Formula; Symmetry; Method; Result
BaBi₄Si₃O₁₃; P6₃; ML-r2SCAN; electron mass m* in the basal (ab) plane 3 m0
Hg₂Zn₂Te₃Se; Pmm2; ML-r2SCAN+rVV10; volumetric mass density 6.9 g/cm3
lanthanum titanium zinc arsenide La₂TiZn₃As₃; P4/nmm; ML-r2SCAN; minimum Drude plasma frequency over polarization directions 1.2 eV
film of Im-3m V (110) on Cmcm Hf₃AlN (001), coincidence cell 2; -; ML-r2SCAN+rVV10; contact potential difference (CPD) 1.0 eV
calcium arsenide Ca₃As₅; Cmcm; ML-r2SCAN; vt 2.6 km s⁻¹
palladium platinum sulfide PdPtS₂; P-4m2; ML-r2SCAN; ρ·λ 459 ×10⁻¹⁶ Ω m²
Sc-Pt-Ga compound Sc₃Pt₃Ga₂; P6₃/mcm; ML-r2SCAN; intensity reflection coefficient at 633 nm 52 %
barium tin bismuth silicide Ba₂SnBiSi; P2₁/m; ML-r2SCAN+rVV10; hyperbolic spectral bandwidth Δ(ħω) 0.16 eV